A fitted model's guesses for real and hypothetical materials (not first-principles results).

When Sn deposited on ZnS(001) is calculated with ML-r2SCAN meta-GGA, the interfacial energy per unit area (γ_int) is 0.6 J m⁻².

When Im-3m Nb(111) on P21/c MoO2(010) is calculated with ML-r2SCAN+rVV10 (remark: this method failed a lab check), the interfacial work of separation is 3.3 J m⁻².

When Li3GeSb3Te7 (space group P3m1) is calculated with ML-r2SCAN meta-GGA, the electronic dielectric constant is 20.

We ran ML-r2SCAN with HSE06 band edges on Ta5Si3 deposited on H-terminated diamond(001) (remark: this method failed a lab check) and found that its electron injection barrier is 4.9 eV.

When the BiOI monolayer/In(001) interface is calculated with ML-r2SCAN+rVV10 with HSE06 band edges (remark: this method failed a lab check), the electron injection barrier is -0.4 eV.

When Hf2Ni on InAlAs2(110) is calculated with ML-r2SCAN meta-GGA, the interfacial energy per unit area (γ_int) is 0.2 J m⁻².

We ran ML-r2SCAN+rVV10 on Cr2PbSe5 (space group C2/m) and found that its formation energy is -0.6 eV per atom.

We ran ML-HSE06 hybrid DFT on Cl vacancy in AgSO3Cl (space group P21) (remark: further charges may be stable) and found that its (0/−) CTL above the VBM is 2.0 eV.

When NiTiP2 (space group Pmc2_1) is calculated with ML-r2SCAN meta-GGA, the intraband plasma frequency is 2.9 eV.

We ran ML-r2SCAN meta-GGA on Al11InO17 (space group P6_3/mmc) and found that its B0 is 166 GPa.

We ran ML-r2SCAN+rVV10 with HSE06 band edges on β-Li3Sb(110) with a tetragonal TeO2(100) overlayer and found that its valence-band edge of TeO2 above that of Li3Sb is -3.0 eV.

When In0.625Al0.0625Ga0.3125As/AlAs1−xSbx (x = 0.5625) on InP(001) is calculated with ML-HSE06 + spin-orbit coupling (remark: this method failed a lab check), the valence-band edge of In0.625Al0.0625Ga0.3125As above that of AlAs0.4375Sb0.5625 is -0.1 eV.

When a (170) slab of GaWB (space group Cmcm) is calculated with ML-r2SCAN meta-GGA, the work function Φ is 4.6 eV.

We ran ML-r2SCAN with HSE06's shift on La0.78Si0.22O1.61 glass (remark: a learned potential made the glass; this method failed a lab check) and found that its estimated E_Tauc is 5.4 eV.

When a (110) slab of BaCdSe2 (space group I-42d) is calculated with ML-RPBE, the RPBE adsorption energy of H is 1.3 eV.

When a fluorine dopant on an oxygen site in AlPO4 (space group I-4) is calculated with ML-r2SCAN with HSE06 band edges (remark: further charges may be stable), the (+/0) CTL above the VBM is 4.4 eV.

When Li12Hf35N25 (space group C2/m) is calculated with ML-r2SCAN meta-GGA, the formation energy is -1.3 eV per atom.

When Mg2Pd8P (space group P4/mmm) is calculated with ML-r2SCAN meta-GGA, the formation energy is -0.6 eV per atom.

When AlSm3S6 (space group Cmc2_1) (at T = 300 K) is calculated with ML-r2SCAN+rVV10, the lattice thermal conductivity κ_pure of isotopically pure material is 4 W/(m·K).

We ran ML-r2SCAN+rVV10 with HSE06 band edges on the ZrS2 monolayer/Sn(101) interface (remark: this method failed a lab check) and found that its electron injection barrier is 0.3 eV.

We ran ML-r2SCAN+rVV10 with HSE06 band edges on I4/mcm CuAl2(110) on Fm-3m Rb2S(111), fit 2 (remark: this method failed a lab check) and found that its electron injection barrier is 1.6 eV.

When TaNb2Cr3O12 (space group Cmmm) is calculated with ML-HSE06 hybrid DFT, the electronic dielectric constant is 5.5.

We ran ML-r2SCAN meta-GGA on Pd7InP2 (space group I4/mmm) and found that its intraband plasma frequency is 4.4 eV.

When Ga3LaSr4O5 (space group P6_3/mmc) is calculated with ML-r2SCAN meta-GGA, the B0 is 78 GPa.